Calculated results with some random noise added

{"formula": "beta-Ga2O3", "sg": "C2/m", "case": "1NN complex of C substituting for O with the N-on-O substitution", "xc": "approximate HSE06", "+3/+1 charge-state transition energy above the VBM [eV]": 2.28}
{"formula": "monoclinic ZrO2", "case": "Ga_Zr-La_Zr complex", "xc": "approximate HSE06", "remark": "the host may rearrange around Ga_Zr–La_Zr(+1); a lower state of Ga_Zr–La_Zr(+1) may be missing; the host may rearrange around Ga_Zr(+1)", "binding energy (positive if they attract) (Ga_Zr(+1) + La_Zr(0) → Ga_Zr–La_Zr(+1)) [eV]": 2.09}
{"formula": "zinc-blende ZnS", "case": "Cl_S–V_S complex [+1]", "xc": "approximate r2SCAN", "migration barrier (in all three dimensions) [eV]": 2.78}
{"formula": "monoclinic HfO2", "case": "F_O-V_O complex", "xc": "approximate HSE06", "ε(+1/0) above the valence band maximum [eV]": 4.95}
{"formula": "bixbyite In2O3", "case": "complex of a vacancy left by a missing In atom and one Mo atom in place of a host In atom at nearest-neighbour separation", "xc": "approximate HSE06", "remark": "the host may rearrange around Mo_In–v_In(+3)", "binding energy (positive if they attract) (Mo_In(+3) + v_In(0) → Mo_In–v_In(+3)) [eV]": 2.05}
{"formula": "cubic Sc2O3", "sg": "Ia-3", "case": "substitutional Zr on the Sc site in the first coordination shell of a single O vacancy", "xc": "approximate HSE06", "binding energy (positive if they attract) (Fermi level at the host's own trapped hole's level) [eV]": -1.12}
{"formula": "B1 MgO", "case": "Sc_Mg substitutional defect and the Ti_Mg substitutional defect on neighbouring sites", "xc": "approximate HSE06", "+2/+1 level, VBM-referenced [eV]": 5.02}
{"formula": "HfZrO4", "sg": "Pc", "case": "fluorine in place of one oxygen atom next to a vacancy on the oxygen site, an ordered alloy", "xc": "approximate HSE06", "ε(+1/0) referenced to the valence band edge [eV]": 4.95}